Rough figures, taken from calculations and perturbed at random

approximate HSE06 predicts that a single Ga atom replacing Al adjacent to the C_Al substitutional defect in alpha-Al2O3 (space group R-3c) (remark: C_Al–Ga_Al(-5) can rearrange into a lower defect; C_Al–Ga_Al(-5) has rearranged away from the named sites; the host may rearrange around C_Al–Ga_Al(-5); some electrons of C_Al–Ga_Al(-5) may be the host's own; C_Al–Ga_Al(-5) may not be converged; the host may rearrange around C_Al(-3); some electrons of Ga_Al(-2) may be the host's own) has a binding energy (positive if they attract) (Fermi level at the conduction band's bottom) of 1.91 eV.